{"compound": "Mn3FeCo3BiO16", "space_group": "#160", "system": "(11-20) surface plane, from the bulk band edges", "method": "ML-r²SCAN+U", "ionization energy [eV]": 7.09}
{"compound": "RbInSe2", "space_group": "I4/mcm", "system": "(211) surface, from the bulk band edges", "method": "ML-HSE", "ionization energy [eV]": 5.54}
{"compound": "SnGeS3", "space_group": "#14", "system": "(11-1) surface plane, from the bulk band edges", "method": "ML-HSE", "ionization energy [eV]": 5.72}
{"compound": "Ca2Ta2O7", "space_group": "#74", "system": "(013) surface plane, from the bulk band edges", "method": "ML-r²SCAN", "ionization energy [eV]": 6.41}
{"compound": "Ge4MgS5", "space_group": "#82", "system": "(210) surface plane, from the bulk band edges", "method": "ML-r²SCAN", "ionization energy [eV]": 5.35}
{"compound": "SrCuZnF6", "space_group": "#5", "system": "(100) surface plane, from the bulk band edges", "method": "ML-HSE", "ionization energy [eV]": 8.79}
{"compound": "TlGePS4", "space_group": "#33", "system": "(210) surface plane, from the bulk band edges", "method": "ML-HSE", "ionization energy [eV]": 6.21}
{"compound": "HfMoS4", "space_group": "Amm2", "system": "(010) surface, from the bulk band edges", "method": "ML-HSE", "ionization energy [eV]": 6.21}
{"compound": "Y2SrO4", "space_group": "#12", "system": "(001) surface plane, from the bulk band edges", "method": "ML-r²SCAN", "ionization energy [eV]": 5.51}
{"compound": "SrScNi3GaO7", "space_group": "#2", "system": "(001) surface plane, from the bulk band edges", "method": "ML-HSE", "ionization energy [eV]": 3.75}
{"compound": "C10H12CdN10O4S2", "space_group": "#14", "system": "(100) surface plane, from the bulk band edges", "method": "ML-r²SCAN+rVV10", "ionization energy [eV]": 6.14}
{"compound": "K3Y(TaO4)2", "space_group": "P21", "system": "(10-1) surface, from the bulk band edges", "method": "ML-r²SCAN", "ionization energy [eV]": 5.00}
{"compound": "KSbTeSe", "space_group": "#19", "system": "(110) surface plane, from the bulk band edges", "method": "ML-r²SCAN", "ionization energy [eV]": 4.47}
{"compound": "CrWF6", "space_group": "#148", "system": "(10-11) surface plane, from the bulk band edges", "method": "ML-r²SCAN+U", "ionization energy [eV]": 6.37}
{"compound": "Rb2MnTeO6", "space_group": "P-31c", "system": "(0001) surface, from the bulk band edges", "method": "ML-HSE", "ionization energy [eV]": 4.50}
{"compound": "Ca4Th2MgHg3Te12", "space_group": "#156", "system": "(01-11) surface plane, from the bulk band edges", "method": "ML-r²SCAN+rVV10", "ionization energy [eV]": 5.24}
{"compound": "Li2CeSe3", "space_group": "#12", "system": "(11-1) surface plane, from the bulk band edges", "method": "ML-HSE", "ionization energy [eV]": 6.06}
{"compound": "SrAc2MoO6", "space_group": "P21/c", "system": "(010) surface, from the bulk band edges", "method": "ML-r²SCAN", "ionization energy [eV]": 3.49}
{"compound": "P2Te2S", "space_group": "#166", "system": "(0001) surface plane, from the bulk band edges", "method": "ML-r²SCAN+rVV10", "ionization energy [eV]": 4.74}
{"compound": "ZnCd2(PO4)2", "space_group": "P-1", "system": "(001) surface, from the bulk band edges", "method": "ML-r²SCAN", "ionization energy [eV]": 7.49}
{"compound": "Ba(BF4)2", "space_group": "#70", "system": "(013) surface plane, from the bulk band edges", "method": "ML-r²SCAN", "ionization energy [eV]": 10.11}
{"compound": "SrCuCr2O8", "space_group": "#2", "system": "(212) surface plane, from the bulk band edges", "method": "ML-HSE", "ionization energy [eV]": 8.41}
{"compound": "Cs4Sn2Te7", "space_group": "#215", "system": "(211) surface plane, from the bulk band edges", "method": "ML-r²SCAN+rVV10", "ionization energy [eV]": 4.51}
{"compound": "Sr3Al3Ge2NbO14", "space_group": "#150", "system": "(10-11) surface plane, from the bulk band edges", "method": "ML-r²SCAN", "ionization energy [eV]": 7.08}
{"compound": "Cd8Te7Se", "space_group": "#216", "system": "(100) surface plane, from the bulk band edges", "method": "ML-HSE", "ionization energy [eV]": 5.58}
{"compound": "PbMg2O4", "space_group": "#74", "system": "(100) surface plane, from the bulk band edges", "method": "ML-HSE", "ionization energy [eV]": 7.37}
{"compound": "In2AlAsP2", "space_group": "#4", "system": "(001) surface plane, from the bulk band edges", "method": "ML-HSE", "ionization energy [eV]": 5.39}
{"compound": "Sr3Ga10GeO20", "space_group": "C2/m", "system": "(010) surface, from the bulk band edges", "method": "ML-r²SCAN", "ionization energy [eV]": 7.33}
{"compound": "CuC2SbH2Br", "space_group": "#2", "system": "(104) surface plane, from the bulk band edges", "method": "ML-r²SCAN+rVV10", "ionization energy [eV]": 4.93}
{"compound": "BaSr2V2O8", "space_group": "R-3", "system": "(0001) surface, from the bulk band edges", "method": "ML-HSE", "ionization energy [eV]": 5.89}
{"compound": "Li2ZnN2H2", "space_group": "#60", "system": "(100) surface plane, from the bulk band edges", "method": "ML-r²SCAN", "ionization energy [eV]": 3.88}
{"compound": "Ni3TeO6", "space_group": "#148", "system": "(21-34) surface plane, from the bulk band edges", "method": "ML-HSE", "ionization energy [eV]": 7.29}